At the ML-r2SCAN meta-GGA level, N4 Pa3 Sb1 in R-3m, #166 shows a volume of 16.3 Å³ per atom. At the ML-r2SCAN meta-GGA level, HgY4O7 in Pmn21 shows a largest shear thickness coupling k2 of 5.8 %. According to ML-HSE06 hybrid DFT, Ba2SrWO6 in I4/m has a reflectance below the gap of 0.107. According to ML-r²SCAN+U+rVV10, Cs2MnCl5 in P4/mmm has a vibrational free energy (600 K) of -207 meV/atom. According to ML-r²SCAN+U, Ba4 C1 Ca1 Cu2 O9 in Cmm2, #35 has an elastic constant (C12) of 52 GPa. At the ML-r2SCAN meta-GGA level, Br1 Fe2 Gd2 in P6₃/mmc, #194 shows a resistivity times mean free path along worst axis of 120 ×10⁻¹⁶ Ω m². According to ML-r²SCAN+rVV10, CsGdCdSe3 in Cmcm (at 300 K) has a lattice thermal conductivity (c) of 1.23 W/(m K). At the ML-r2SCAN meta-GGA level, Al3 Cu2 In1 Ir2 in P4/mmm, #123 shows a highest plasma frequency of 6.20 eV. According to ML-r2SCAN meta-GGA, Ho3 Ru2 Sb1 in Pm, #6 has a cohesive energy of 5.44 eV/atom. At the ML-r²SCAN+U level, the (110) O6 Th2 W1 surface in C2/c, #15 (from the bulk band edges) shows an electron affinity of 2.56 eV. According to ML-r2SCAN meta-GGA, Al2 Ca3 O18 Si6 in P6/mcc, #192 has an elastic constant (C44) of 61.8 GPa. According to ML-r²SCAN+rVV10, La3 Sb5 Ti1 in P2₁/c, #14 has a mean interband ε2 from 800 to 2500 nm of 19.7. At the ML-r²SCAN+rVV10 level, Ca₃PN(100) covered by RbN₃(100) shows a shortest distance across of 2.47 Å. According to ML-r2SCAN meta-GGA, Ba3 Mg2 Ni4 in C2/m, #12 has a rms Fermi velocity of 3.07 ×10⁵ m/s. At the ML-r2SCAN meta-GGA level, LaTaSi2 in P-3m1 shows a widest phonon gap of 55 cm-1. According to ML-r2SCAN meta-GGA, Au2 La8 Pd1 in C2/m, #12 has an absorption of a small sphere in water (700 to 1350 nm) of 3.87 μm²/μm³.